Estimated by a model fitted to DFT

Formula, Method, Remark, Work of separation [J/m²]
Pb(001) on HfN(110) (rock salt structure), ML-r2SCAN+rVV10, "this method has passed no lab check, and failed one on pairs that react", 1.92
P63/mmc Zr2N2S(0001) on P-3m1 CaMg2As2(0001), ML-r2SCAN+rVV10, -, 1.03
Fm-3m YSe(100) on P63/mmc Ti3AlC2(0001), ML-r2SCAN+rVV10, -, 2.11
film of ScPt3(100) [Pm-3m] on Ti3InN(100) [Pm-3m], ML-r2SCAN+rVV10, -, 4.3
film of Pt2Te3(0001) [R-3m] on Hf2Ge(112) [I4/mcm], ML-r2SCAN+rVV10, -, 1.93
film of PdGe(101) [Pnma] on Nb4N5(100) [I4/m], ML-r2SCAN+rVV10, -, 1.83
film of Pt2Ge3(100) [Pnma] on ZrO2(101) [P42/nmc], ML-r2SCAN+rVV10, this method failed a lab check: work of separation, 1.06
Pmc21 ScAlN2(110) [wurtzite (10-10)] on P42/mnm MnF2(110), ML-r2SCAN+rVV10, -, 1.64
film of MgB2(10-10) [P6/mmm] on BaAg2(112) [Imma], ML-r2SCAN+rVV10, -, 2.01
film of Ta(100) [Im-3m] on BaAg5(11-21) [P6/mmm], ML-r2SCAN+rVV10, -, 2.46
film of LaRh2(111) [Fd-3m] on BaCO3(001) [Pnma], ML-r2SCAN+rVV10, this method failed a lab check: work of separation, 1.2
film of ZrW2(110) [Fd-3m] on Cu3TaS4(110) [P-43m], ML-r2SCAN+rVV10, this method failed a lab check: work of separation, 3.07
film of ZrGe2(021) [Cmcm] on Pd3B(001) [Pnma], ML-r2SCAN+rVV10, -, 2.47
film of BiOCl(001) [P4/nmm] on ZnGa2Se4(100) [I-4], ML-r2SCAN+rVV10, -, 0.17
CuZn(110) bonded to anatase-structured TiO2(001), ML-r2SCAN+rVV10, this method failed a lab check: a work of adhesion's change between two substrates, 0.83
film of Ag2F(10-10) [P-3m1] on Cu(100) [Fm-3m], ML-r2SCAN+rVV10, -, 2
Fd-3m C(110) on P42/nmc HfO2(001), ML-r2SCAN+rVV10, -, 2.25
film of NbAs(001) [I41md] on KInTe2(211) [I4/mcm], ML-r2SCAN+rVV10, this method failed a lab check: work of separation, 1.92
film of In2O3(110) [Ia-3] on MgWO4(110) [P2/c], ML-r2SCAN+rVV10, -, 2.19
film of Pd2Si(11-21) [P-62m] on SrCu2O2(100) [I41/amd], ML-r2SCAN+rVV10, this method failed a lab check: work of separation, 1.62
film of PrMg2(111) [Fd-3m] on Mg(10-11) [P63/mmc], ML-r2SCAN+rVV10, -, 1.58
Fe(110) on V2O5(001) (shcherbinaite structure), ML-r2SCAN+rVV10, this method failed a lab check: a work of adhesion's change between two substrates, 1.58
film of Nb3Si2(110) [P4/mbm] on SnO2(110) [P42/mnm], ML-r2SCAN+rVV10, this method failed a lab check: work of separation, 2.96
Ni(111) bonded to B-terminated ReB2(0001), ML-r2SCAN+rVV10, "this method has passed no lab check, and failed one on pairs that react", 4.19